| formula | symmetry | case | functional | remark | result |
|---|---|---|---|---|---|
| Dy2Zn21Ga3 | Cm | - | ML-r2SCAN+rVV10 | - | bulk modulus 95 GPa |
| β-Al$_{0.75}$In$_{0.5}$Ga$_{0.75}$O$_{3}$/β-Al$_{1.5}$In$_{0.5}$O$_{3}$ heterojunction, coherently strained to ($\bar{2}$01)-oriented β-Al$_{0.5}$Ga$_{1.5}$O$_{3}$ | - | - | an ML model of a dielectric-dependent hybrid + SOC | this method failed a lab check | hole barrier from the first layer into the second 0.4 eV |
| Ge2BP | Pmm2 | - | ML-r²SCAN | - | shear modulus 89 GPa |
| Zn$_{0.0625}$Cd$_{0.9375}$S/AlAs$_{0.25}$P$_{0.75}$ heterojunction, coherently strained to (110)-oriented GaAs | - | - | ML-HSE06 + SOC | this method failed a lab check | hole barrier from the first layer into the second -0.7 eV |
| a-Se$_{49}$Ge$_{32}$As$_{19}$ | - | - | ML-r2SCAN+rVV10 | a learned potential made the glass | density 4.5 g/cm³ |
| orthorhombic Al$_{5}$CuRh$_{6}$ | Cmmm, orthorhombic | - | ML-r²SCAN | - | estimated band gap 0.0 eV |
| rhombohedral MnTiO$_{3}$ | R3m, rhombohedral | - | ML-r2SCANh | without LO-TO splitting | top optical phonon 720 cm⁻¹ |
| rhombohedral Zr$_{3}$CsO$_{4}$ | R$\bar{3}$m, rhombohedral | - | ML-r2SCAN, quasi-harmonic to first order | - | mean linear thermal expansion at 300 K by r2SCAN 9 10⁻⁶/K |
| KNb4Br11 | Pmma | - | ML-r2SCAN+rVV10 | - | hole mass 3.1 m_e |
| orthorhombic BiY$_{3}$O$_{6}$ | Cmc2$_{1}$, orthorhombic | V$_{Y}$ | ML-HSE | further charges may be stable | transition level above valence band (0/-1) 0.7 eV |
| monoclinic RbCsP$_{2}$H$_{4}$O$_{4}$ | P2$_{1}$, monoclinic | - | ML-r²SCAN | - | bulk modulus 14 GPa |
| hexagonal Ba$_{3}$CoC$_{3}$N$_{3}$ | P6$_{3}$/m, hexagonal | - | ML-r²SCAN | without LO-TO splitting | top optical phonon 1756 cm⁻¹ |
| orthorhombic PtVTi$_{2}$ | Ama2, orthorhombic | (100) face | ML-r²SCAN | - | work function 3.9 eV |
| In(101)/YTaO$_{4}$($\bar{1}$11) interface | - | - | ML-r2SCAN+rVV10 | this method failed a lab check | work of separation 0.5 J/m² |
| film of Fm$\bar{3}$m TiN(100) on Pnma LaYO$_{3}$(110) | - | - | ML-r2SCAN+rVV10 | this method failed a lab check | work of separation 1.2 J/m² |
| orthorhombic Bi$_{2}$Sc$_{6}$S$_{11}$ | Immm, orthorhombic | N$_{i}$, in the growth that favours it most | ML-r2SCAN with HSE06 band edges | further charges may be stable | formation energy with Fermi level in mid gap 2.2 eV |